Estimates for ideal, clean interfaces

orthorhombic YSi (001)/hexagonal NbB$_2$ (10$\bar{1}$1) stack by ML-estimated r²SCAN+rVV10 → work per unit area to separate the interface into two free surfaces 1.99 J m⁻²
rhombohedral PtCoO$_2$ (01$\bar{1}$2)/orthorhombic BaMgF$_4$ (010) stack by ML-estimated r²SCAN+rVV10 (remark: this method failed a lab check: work of separation) → work per unit area to separate the interface into two free surfaces 0.68 J m⁻²
rhombohedral Pt$_2$Te$_3$ (0001)/orthorhombic ZrTe$_5$ (010) stack by ML-estimated r²SCAN+rVV10 → work per unit area to separate the interface into two free surfaces 0.26 J m⁻²
tetragonal Ba$_2$ZnN$_2$ (001)/cubic GaSb (100) stack by ML-estimated r²SCAN+rVV10 → work per unit area to separate the interface into two free surfaces 1.54 J m⁻²